crystal & symmetry & method & predicted energy gap [eV] \\
\hline
Be37Ge5P26 & C222 & ML-SCAN & 0.40 \\